Wherever a method is named below, the value is a machine-learned estimate of what it would give, not a calculation or measurement. Some random noise has been added.

Question: For a single selenium atom replacing Ge at the WNi₄/Ge(111) interface (remark: an idealized interface), what is the interface segregation energy in estimated DFT-r2SCAN? Answer: about -2.17 eV.
Note that the estimated DFT-r2SCAN best-site segregation energy (interface minus semiconductor interior) for the N_i defect at the boundary between Si(100) and a film of amorphous Ta₀.₇Ga₀.₃O₂.₂ (remark: an idealized interface; a learned potential made the glass) is -1.3 eV.
Turning to an extra sodium atom between lattice sites sitting between the V₃Pd film and the Si(111) surface (remark: an idealized interface), the estimated DFT-r2SCAN dopant segregation energy (best interface site relative to the semiconductor interior, negative if the interface is preferred) amounts to about -1.3 eV.
Our estimated DFT-r2SCAN estimate of the segregation energy (best interface site versus semiconductor bulk, negative values favour pile-up) for antimony on a host lattice site at the boundary between Si(100) and a film of amorphous HfO₂ (remark: an idealized interface; a learned potential made the glass) is -0.3 eV.
Note that the estimated DFT-r2SCAN interface segregation energy (referenced to the dopant inside the semiconductor, negative if the best interface site attracts it) for tin occupying one Si site at the interface of Si(100) with an overlayer of amorphous Tb₂O₃ (remark: an idealized interface; a learned potential made the glass) is about -0.42 eV.
Modelling amorphous Sc₀.₉Si₀.₁O₁.₅₅ on Ge(100) with a substitutional nitrogen atom at the interface (remark: an idealized interface; a learned potential made the glass) with estimated DFT-r2SCAN, one finds that the segregation energy (dopant energy at the best interface site minus that inside the semiconductor) is -1.4 eV.
Entry for a single titanium interstitial at the interface that Ge(111) forms with Sn (white tin) (remark: an idealized interface): estimated DFT-r2SCAN interfacial segregation energy = -2.3 eV.
For the segregation energy (minimum dopant energy over interface sites minus its energy within the semiconductor) of tin on the Si sublattice at the interface that Si(110) forms with HfZn₂ (relaxed from COD 7221109) (remark: an idealized interface), estimated DFT-r2SCAN yields about -0.4 eV.
For the minimum segregation energy (interface minus semiconductor interior, at the most favourable site) for the amorphous Al₀.₆Nd₀.₄O₁.₅/Si(100) interface with one silver atom in an interstitial position (remark: an idealized interface; a learned potential made the glass), the estimated DFT-r2SCAN value is about -1.41 eV.
With exchange and correlation described by estimated DFT-r2SCAN, the segregation energy per atom (most stable interface position minus a position inside the semiconductor) for an extra nitrogen atom between lattice sites placed at the Ir₂Si-on-SiGe(100) interface (remark: an idealized interface) is -2.34 eV.
The short answer is that the estimated DFT-r2SCAN interfacial segregation energy for the C_Ge substitutional defect at the interface of Ni₂Ga₃ on Ge(100) (remark: an idealized interface) is -0.33 eV.
The estimated DFT-r2SCAN value of the bulk-to-interface transfer energy (dopant energy at the best interface site minus that in the semiconductor) for the platinum interstitial at an interface site in the Zr₅Si₃ (Mn5Si3 type)/Si(111) stack (remark: an idealized interface) is -2.1 eV.
Our estimated DFT-r2SCAN estimate of the minimum segregation energy (interface minus semiconductor interior, at the most favourable site) for tin on the Si sublattice located at the Si(100)/Nb (bcc) boundary (remark: an idealized interface) is -0.2 eV.
For the dopant segregation energy (best interface site relative to the semiconductor interior, negative if the interface is preferred) of interstitial zirconium at the Si(110) face beneath a layer of TiAl₂ (remark: an idealized interface), estimated DFT-r2SCAN yields -1.81 eV.
Within estimated DFT-r2SCAN, the segregation energy (negative when the best interface site is more stable than a site inside the semiconductor) for a single nitrogen atom replacing Si at the buried interface of VRh₃-covered SiGe(100) (remark: an idealized interface) comes to about -1.5 eV.
